Estimated by a model fitted to DFT

ML-predicted r2SCAN+rVV10 gives a film of cubic NdSe(100) on antiperovskite Ti3AlN(110) a work of separation of 2.32 J/m².
ML-predicted r2SCAN+rVV10 gives a film of marcasite-type CuSe2(101) on cubic HfN(100) a work of separation of 2.38 J/m².
ML-predicted r2SCAN+rVV10 gives Pnnm NiSb2(010) on Fd-3m La2Zr2O7(110) (remark: this method failed a lab check: work of separation) a work of separation of 0.72 J/m².
ML-predicted r2SCAN+rVV10 predicts that P6/mmm AlB2(10-12) on Fm-3m LiF(100) (remark: this method failed a lab check: work of separation) has a work of separation of 0.55 J/m².
ML-predicted r2SCAN+rVV10 gives I4/mmm Li2CN2(100) on P63/mmc SrAgP(10-12) a work of separation of 0.51 J/m².
ML-predicted r2SCAN+rVV10 gives Pm-3m LiTl(100) on I4/mmm Pt2Si(101) a work of separation of 2.43 J/m².
ML-predicted r2SCAN+rVV10 predicts that P63/mmc Cd(0001) on R-3m GaGeTe(0001) (remark: this method failed a lab check: work of separation) has a work of separation of 0.35 J/m².
ML-predicted r2SCAN+rVV10 gives a film of fcc Cu(100) on hexagonal Sr(0001) a work of separation of 1.93 J/m².
ML-predicted r2SCAN+rVV10 predicts that a film of CsCl-type NdCd(100) on cubic LiCl(100) (remark: this method failed a lab check: work of separation) has a work of separation of 0.51 J/m².
ML-predicted r2SCAN+rVV10 gives a film of hexagonal InGaO3(0001) on orthorhombic PdF4(110) a work of separation of 1.93 J/m².
ML-predicted r2SCAN+rVV10 predicts that a film of tetragonal Ir3Si(101) on tetragonal MoO2(100) has a work of separation of 2.28 J/m².
ML-predicted r2SCAN+rVV10 gives P63/mmc Hf3Al3C5(0001) on Fd-3m LiGa(111) a work of separation of 1.64 J/m².
ML-predicted r2SCAN+rVV10 gives a film of cubic PdCu3(110) on B2 HoMg(100) a work of separation of 3.42 J/m².
ML-predicted r2SCAN+rVV10 gives P4/mmm CuAu(001) on Pnma NiSi(001) a work of separation of 3.66 J/m².
ML-predicted r2SCAN+rVV10 gives a film of cubic YPd3(100) on tetragonal BaWO4(001) (remark: this method failed a lab check: work of separation) a work of separation of 1.23 J/m².
ML-predicted r2SCAN+rVV10 predicts that the Pt(111)/Ru-terminated RuSi(111) interface (remark: this method has passed no lab check, and failed one on pairs that react) has a work of separation of 3.78 J/m².
ML-predicted r2SCAN+rVV10 gives a film of oP10-CrB4(101) on body-centered tetragonal In(001) a work of separation of 1.82 J/m².
ML-predicted r2SCAN+rVV10 gives Cu(111) on BaWO4(101) (scheelite structure) (remark: this method failed a lab check: a work of adhesion's change between two substrates) a work of separation of 0.5 J/m².
ML-predicted r2SCAN+rVV10 predicts that a film of rhombohedral Ni3Se2(01-12) on tetragonal Mo3B2(201) has a work of separation of 3.26 J/m².
ML-predicted r2SCAN+rVV10 gives a film of orthorhombic CaTi2O4(010) on hexagonal SrPd5(11-21) a work of separation of 2.32 J/m².
ML-predicted r2SCAN+rVV10 predicts that a film of orthorhombic OsP2(101) on tetragonal LaOBr(001) has a work of separation of 0.42 J/m².
ML-predicted r2SCAN+rVV10 gives a film of cubic LiCl(100) on tetragonal Sr3Ti2O7(001) a work of separation of 0.53 J/m².
ML-predicted r2SCAN+rVV10 predicts that a film of tetragonal Sr2TiO4(110) on orthorhombic ScAlN2(110) [wurtzite (10-10)] has a work of separation of 1.7 J/m².
ML-predicted r2SCAN+rVV10 gives Pm-3m PrHg(110) on P63/mmc Mo2GaC(10-10) a work of separation of 1.92 J/m².